Surrogate-model predictions

{"formula": "P6/mmm YB2(10-11) on Fm-3m Pd(110)", "xc": "surrogate r2SCAN+rVV10", "ideal work of separation (W_sep) [J m-2]": 4}
{"formula": "RuAl(110) in contact with anti-rutile-structured Ti2N(110)", "xc": "surrogate r2SCAN+rVV10", "remark": "this method has passed no lab check, and failed one on pairs that react", "separation work [J m-2]": 3.63}
{"formula": "monoclinic Pd5B2(201)/tetragonal PtS(110)", "xc": "surrogate r2SCAN+rVV10", "remark": "this method failed a lab check: work of separation", "ideal work of separation (W_sep) [J m-2]": 2.21}
{"formula": "cubic Al(111)/hexagonal Ti5Si3(10-10)", "xc": "surrogate r2SCAN+rVV10", "ideal work of separation (W_sep) [J m-2]": 3.62}
{"formula": "tetragonal Nb5Te4(110)/trigonal Li2CeP2(0001)", "xc": "surrogate r2SCAN+rVV10", "remark": "this method failed a lab check: work of separation", "ideal work of separation (W_sep) [J m-2]": 0.36}
{"formula": "P-6m2 ZrTe(10-11) on Pbcn W2C(111)", "xc": "surrogate r2SCAN+rVV10", "ideal work of separation (W_sep) [J m-2]": 3.28}
{"formula": "tetragonal MoO2(001)/cubic Na(111)", "xc": "surrogate r2SCAN+rVV10", "ideal work of separation (W_sep) [J m-2]": 1.36}
{"formula": "cubic K2Te(110)/cubic TlBr(100)", "xc": "surrogate r2SCAN+rVV10", "ideal work of separation (W_sep) [J m-2]": 0.3}
{"formula": "tetragonal In(101)/cubic TiPtGe(100)", "xc": "surrogate r2SCAN+rVV10", "remark": "this method failed a lab check: work of separation", "ideal work of separation (W_sep) [J m-2]": 2.03}
{"formula": "Pm-3m PbTiO3(100) on I-42m Cu2HgGeS4(001)", "xc": "surrogate r2SCAN+rVV10", "ideal work of separation (W_sep) [J m-2]": 0.91}
{"formula": "hexagonal Sc5Ge3(10-11)/tetragonal CuAl2(101)", "xc": "surrogate r2SCAN+rVV10", "ideal work of separation (W_sep) [J m-2]": 2.59}
{"formula": "P21/c MoO2(010) on Pm-3m YPd3(111)", "xc": "surrogate r2SCAN+rVV10", "ideal work of separation (W_sep) [J m-2]": 2.05}
{"formula": "orthorhombic ZrGe2(010)/cubic Si(110)", "xc": "surrogate r2SCAN+rVV10", "remark": "this method failed a lab check: work of separation", "ideal work of separation (W_sep) [J m-2]": 2.64}
{"formula": "cubic YRh2(100)/cubic Al(100)", "xc": "surrogate r2SCAN+rVV10", "ideal work of separation (W_sep) [J m-2]": 3.86}
{"formula": "I4/m Nb5Te4(110) on P4/mmm FePd(001)", "xc": "surrogate r2SCAN+rVV10", "ideal work of separation (W_sep) [J m-2]": 2.16}
{"formula": "tetragonal VNi3(112)/cubic Nb3Pt(110)", "xc": "surrogate r2SCAN+rVV10", "ideal work of separation (W_sep) [J m-2]": 4.56}
{"formula": "I4/mcm CuAl2(110) on Fm-3m TiN(100)", "xc": "surrogate r2SCAN+rVV10", "ideal work of separation (W_sep) [J m-2]": 1.35}
{"formula": "cubic ZrN(100)/tetragonal CsN3(100)", "xc": "surrogate r2SCAN+rVV10", "remark": "this method failed a lab check: work of separation", "ideal work of separation (W_sep) [J m-2]": 1.1}
{"formula": "cubic Fe(110)/cubic ScSb(100)", "xc": "surrogate r2SCAN+rVV10", "ideal work of separation (W_sep) [J m-2]": 2.37}
{"formula": "Fd-3m YRh2(110) on P63/mmc Ti2AlN(0001)", "xc": "surrogate r2SCAN+rVV10", "ideal work of separation (W_sep) [J m-2]": 4.7}
{"formula": "hexagonal AlTi4N3(0001)/cubic CaF2(110)", "xc": "surrogate r2SCAN+rVV10", "remark": "this method failed a lab check: work of separation", "ideal work of separation (W_sep) [J m-2]": 0.73}
{"formula": "cubic ScSe(100)/tetragonal ZrAl3(001)", "xc": "surrogate r2SCAN+rVV10", "ideal work of separation (W_sep) [J m-2]": 2.09}
{"formula": "cubic NdB6(111)/orthorhombic TlI(010)", "xc": "surrogate r2SCAN+rVV10", "remark": "this method failed a lab check: work of separation", "ideal work of separation (W_sep) [J m-2]": 0.49}
{"formula": "orthorhombic NiB(110)/cubic GaSb(110)", "xc": "surrogate r2SCAN+rVV10", "remark": "this method failed a lab check: work of separation", "ideal work of separation (W_sep) [J m-2]": 1.66}